# Surrogate-model predictions for known or invented materials (not simulated directly)

hexagonal BeO (10-10)/tetragonal InGaAs2 (100) [zincblende (110)] heterointerface
functional: ML-r2SCAN+rVV10 with HSE06 band edges
band offset VBM(BeO) − VBM(InGaAs2): -3.86 eV

cubic PbS (100)/Na3OBr (110) (Pm-3m) heterointerface
functional: ML-r2SCAN+rVV10 with HSE06 band edges
band offset VBM(PbS) − VBM(Na3OBr): 1.02 eV

Fm-3m CeO2(111) on Pbcn MgTe2O5(001)
functional: ML-r2SCAN+rVV10 with HSE06 band edges
band offset VBM(CeO2) − VBM(MgTe2O5): -2.05 eV

monoclinic HfZrO4 (001) [ferroelectric hafnia (100)]/tetragonal SnO2 (100) heterointerface
functional: ML-r2SCAN+rVV10 with HSE06 band edges
band offset VBM(HfZrO4) − VBM(SnO2): 0.07 eV

orthorhombic LaYO3 (110)/rhombohedral MgTiO3 (01-12) heterointerface, fit 3
functional: ML-r2SCAN+rVV10 with HSE06 band edges
band offset VBM(LaYO3) − VBM(MgTiO3): 0.67 eV

trigonal Nd2O3 (0001)/cubic Cu3TaS4 (100) heterointerface
functional: ML-r2SCAN+rVV10 with HSE06 band edges
remark: 4f levels left out
band offset VBM(Nd2O3) − VBM(Cu3TaS4): -1.11 eV

tetragonal SnO2 (110)/monoclinic Lu2WO6 (001) heterointerface
functional: ML-r2SCAN+rVV10 with HSE06 band edges
band offset VBM(SnO2) − VBM(Lu2WO6): 0.14 eV

Pm-3m CsPbBr3(100) on Imma Ca3GeO(121)
functional: ML-r2SCAN+rVV10 with HSE06 band edges
band offset VBM(CsPbBr3) − VBM(Ca3GeO): -1.65 eV